At the ML-r²SCAN level, KTmP2O7 [P21/c] shows a shear modulus of 25.6 GPa.
According to ML-r²SCAN+rVV10, a-Ba0.14Si0.04As0.08Se0.74 (remark: a learned potential made the glass) has a Young's modulus of 17.1 GPa.
According to ML-r²SCAN, Ga2OF4 [Cc] has a bulk modulus of 94 GPa.
According to ML-r²SCAN+D3, a-Sc0.08Sb0.65P0.1Se0.17 (remark: a learned potential made the glass) has a formation energy of -0.17 eV/atom.
At the ML-r²SCAN+rVV10 level, Ti-terminated Ti3SiC2(0001) (312 MAX structure) covered by Au(111) (remark: this method failed a lab check) shows a work of separation of 4.34 J/m².
At the ML-r²SCAN+rVV10 with HSE06 band edges level, a Hg dopant on an In site in monoclinic Ag2In2Te3Se [C2] (in the growth limit that most favours this defect) (remark: further charges may be stable) shows a formation energy with Fermi level in mid gap of 0.43 eV.
According to ML-r²SCAN, Hf3Ba4AsTe [Amm2] has a bulk modulus of 30.8 GPa.
At the ML-r²SCAN+rVV10 level, Ba3Nd3SiAgS31 [P63] shows an electron effective mass of 2.9 m_e.
At the ML-HSE06 with spin–orbit coupling level, the Al0.5625Ga0.4375As/ZnSe0.9375Te0.0625 heterojunction on a (001) GaAs substrate (remark: this method failed a lab check) shows an electron barrier from the first layer into the second of -0.34 eV.
According to ML-r²SCAN+rVV10, monoclinic C11H12F2O4 [C2] has a hole mass of 9.8 m_e.
According to ML-HSE, hexagonal TiTa3N6 [P-6m2] has a predicted band gap of 0.00 eV.
At the ML-HSE level, triclinic Li6P4O10·4H2O [P-1] shows an electronic permittivity of 2.35.
According to ML-r²SCAN+U and HSE06, MnW(NO4)2 [P21/m] has an electronic permittivity of 3.16.
According to ML-r²SCAN with HSE06's shift, a-SiLaOxNy (Si:La = 86:14, O:N = 81:19) (remark: a learned potential made the glass; this method failed a lab check) has a predicted Tauc gap of 5.57 eV.
At the ML-r²SCAN+rVV10 level, Co-terminated CoSi(111) (FeSi structure) covered by Ni(111) (remark: this method failed a lab check) shows a work of separation of 3.94 J/m².
According to ML-HSE06 with spin–orbit coupling, the Al0.375Ga0.625As/Al0.75Ga0.25As heterojunction on a (110) Ge substrate (remark: this method failed a lab check) has a hole barrier from the first layer into the second of 0.23 eV.
According to ML-r²SCAN+rVV10 with HSE06 band edges, Ni on In's site in InAl4Sb5 [Imm2] (remark: further charges may be stable) has a transition level above valence band (0/-1) of 0.34 eV.
At the ML-r²SCAN with HSE06's shift level, a-Si0.12Se0.88 (remark: a learned potential made the glass; this method failed a lab check) shows a predicted Tauc gap of 1.59 eV.
According to ML-r²SCAN+rVV10, cubic CoSi2(111) on top of Ti3GaN(100) [Pm-3m] (remark: this method failed a lab check) has a work of separation of 3.32 J/m².
At the ML-r²SCAN+rVV10 with HSE06 band edges level, tetragonal SrMoO4(001) on a hexagonal ZnO(10-10) substrate shows a valence offset (film less substrate) of -1.55 eV.
According to ML-r²SCAN+rVV10, a-B0.77Si0.15Y0.08O1.575 (remark: a learned potential made the glass) has a Young's modulus of 40.5 GPa.
At the ML-r²SCAN+rVV10, quasi-harmonic to first order level, CaBiO2Cl [I4mm] shows a mean linear thermal expansion at 300 K by r2SCAN of 18.2 10⁻⁶/K.
According to ML-r²SCAN+rVV10 with HSE06 band edges, Fm-3m Ir2P(111) on I4/mmm Ca4Bi2O(001) (remark: this method failed a lab check) has an electron barrier of 0.81 eV.
At the ML-BEEF-vdW, on RPBE's structures level, the triclinic Nb3B2N(110) surface [P1] shows an adsorption energy of H by BEEF-vdW of -0.80 eV.